At the ML-r2SCAN+rVV10, from the Fermi surface level, RhPtBi6 (C2/m) shows a directionally averaged Drude plasma energy of 2.73 eV.
According to ML-r2SCAN, CrRu2Rh2 (R-3m) has a free-carrier plasma frequency of 5.50 eV.
At the ML-r2SCAN level, La2Ti2Co3BiPd2 (Fm-3m) shows a free-carrier plasma frequency of 2.33 eV.
According to ML-r2SCAN+U, CePtW2O8 (Cmmm) has a free-carrier plasma frequency of 1.66 eV.
According to ML-r2SCAN, Zr2ZnGa8 (P4/mmm) has a free-carrier plasma frequency of 5.67 eV.
According to ML-r2SCAN, VNb2Co (F-43m) has a free-carrier plasma frequency of 3.85 eV.
At the ML-r2SCAN level, MnPd72Si23 (P1) shows a free-carrier plasma frequency of 2.54 eV.
According to ML-r2SCAN, Sc2CaSi2N2 (P2_1/m) has a r2SCAN plasma frequency of 3.05 eV.
At the ML-r2SCAN level, Tb2Zn3Co2 (Cmmm) shows a free-carrier plasma frequency of 3.23 eV.
At the ML-r2SCAN level, Mg6NiAg2 (P4_2/mmc) shows a free-carrier plasma frequency of 6.06 eV.
According to ML-r2SCAN, ZrYSi2Sb2 (P4mm) has a free-carrier plasma frequency of 4.27 eV.
According to ML-r2SCAN, V4W3Mo4 (I4/mmm) has a free-carrier plasma frequency of 6.39 eV.